Surrogate-model predictions for possibly hypothetical materials (not calculations)

Calculations on Cr5Ti3O12 (P1) with ML-r²SCAN+U yield a conduction-band effective mass of 8.0 m_e.
With ML-r²SCAN, we obtain for CaMg3Al2 (C2/m) a bulk modulus B0 of 42.8 GPa.
With ML-r²SCAN, we obtain for Ti6Zn2InGa10Sn2 (P-6m2) a ΔEf of -0.32 eV/atom.
Calculations on amorphous CoAgGe (atomic ratio Co:Ag:Ge = 64:23:13) with ML-r²SCAN+rVV10 (remark: a learned potential made the glass) yield a density of 9.03 g/cm3.
With ML-PBEsol, we obtain for Al9Si6C6N11 (Cm) a shear modulus of elasticity of 125 GPa.
Calculations on H_{i} in V2O3(SeO4)2 (C2/c) with ML-HSE06 (remark: further charges may be stable) yield an ε(+1/0) − Ev of 2.18 eV.
Calculations on amorphous NbGaS (atomic ratio Nb:Ga:S = 24:21:55) with ML-r²SCAN (remark: a learned potential made the glass) yield a dielectric constant κ (static) of 16.3.
With ML-r²SCAN+rVV10, we obtain for C12H44Cl6Br6O4 (P-1) an effective hole mass of 12.1 m_e.
Calculations on Sr2CaSb2 (R-3c) (temperature: 300) with ML-r²SCAN+rVV10 yield an average lattice thermal conductivity κL at 300 K without isotope scattering (Boltzmann transport equation, r2SCAN) of 1.36 W/(m K).
Calculations on vacancy-mediated boron self-diffusion in BV3O9 (P2_1/m) (ion charge: 3, path: the easiest) with ML-r²SCAN on a learned potential's paths yield a migration energy of 2.14 eV.
Calculations on Be2Sn2AsP3(001) (C2) (from the bulk band edges) with ML-r²SCAN yield a valence band maximum below the vacuum level of 4.81 eV.
Calculations on Mn_{Ga} in AgGaS2 (I-42d) (in the growth regime where the defect forms most readily) with ML-r²SCAN+rVV10 with HSE06 band edges (remark: further charges may be stable) yield an energy of defect formation with the Fermi level at the gap centre of 0.15 eV.
With ML-r²SCAN+rVV10, we obtain for SiF4(100) (C2/c) a valence band maximum below the vacuum level of 10.27 eV.
Calculations on amorphous ZrHfCuNi (atomic ratio Zr:Hf:Cu:Ni = 48:27:18:7) with ML-r²SCAN (remark: a learned potential made the glass) yield an energy of formation of -0.02 eV/atom.
With ML-DD-RSH-CAM, we obtain for interstitial Br in Li6SbBr3 (Ibca) (remark: further charges may be stable) an ε(0/−1) − Ev of 1.32 eV.
With ML-r²SCAN+rVV10, we obtain for Ta-terminated Ta2N(0001) covered by Ru(0001) (remark: this method failed a lab check) an ideal work of separation (W_sep) of 6.31 J m⁻².
With ML-r²SCAN+rVV10 with HSE06 band edges, we obtain for KMgF3(100) [Pm-3m] on As2Se3(010) [P2_1/c] a hole barrier from the film into the substrate of -3.49 eV.
Calculations on TmMg (Pm-3m) with ML-r²SCAN yield a ρ(300 K) of 29.2 micro-ohm cm.
With ML-r²SCAN with HSE06 band edges, we obtain for V_{O} in BaSbO2Br (Cmcm) (remark: further charges may be stable) an ε(0/−1) − Ev of 3.34 eV.
Calculations on crystalline NbAlN2 on amorphous HfSiO4 with ML-r²SCAN (remark: a learned potential made the glass) yield an unrelaxed work of separation of 2.01 J m⁻².
Calculations on Nd3NiAlTe7 (P6_3) with ML-r²SCAN (remark: without LO-TO splitting) yield a top zone-centre optical mode of 322 cm^-1.
With ML-r²SCAN+U, we obtain for K2Mn(CrO4)2(10-1) (C2/c) (from the bulk band edges) a valence band maximum below the vacuum level of 5.84 eV.
With ML-r²SCAN, we obtain for Sc4Pt3N2(103) (I4/mmm) a workfunction of 3.41 eV.
With ML-r²SCAN, we obtain for Zr10Cu3HS4(011) (Pc) a surface energy γ of 1.53 J m⁻².